Output of a DFT surrogate for possibly hypothetical materials (not simulated directly)

| Crystal | Symmetry | Case | Method | Remark | Result |
|---|---|---|---|---|---|
| a-SiO₂-ZrO₂-SrO (41 mol% ZrO₂ and 18 mol% SrO, balance SiO₂) | - | - | ML-r2SCAN+rVV10 | a learned potential made the glass | Young's modulus 84 GPa |
| largely disordered Au3Ca on amorphous HfSiO4 | - | - | ML-r2SCAN | a learned potential made the glass | W_sep (unrelaxed) 1.60 J m-2 |
| FePtSn₂Ta₂ | I-42d, tetragonal | Ge-for-Sn substitution, in the growth that favours it most | ML-r2SCAN with HSE06 band edges | further charges may be stable | ΔH_f (E_F = E_VBM + E_g/2) 0.41 eV |
| a-MgO-HfO₂-BaO (32 mol% HfO₂ and 21 mol% BaO, balance MgO) | - | - | ML-r2SCAN | a learned potential made the glass | ε(0) 14.2 |
| Hf₂Pd/AlN(0001) stack | - | - | ML-r2SCAN with HSE06 band edges | this method failed a lab check | electron Schottky barrier 2.88 eV |
| monoclinic Lu₂WO₆(101) with a trigonal Ta₂C(0001) overlayer | - | - | ML-r2SCAN+rVV10 with HSE06 band edges | this method failed a lab check | electron Schottky barrier 0.58 eV |
| AlBa₁₂La₃ | P4/mmm, tetragonal | - | ML-r2SCAN | - | enthalpy of formation 0.03 eV atom⁻¹ |
| BaSnGe | P63/mmc | - | ML-r2SCAN | - | ω_p 1.34 eV |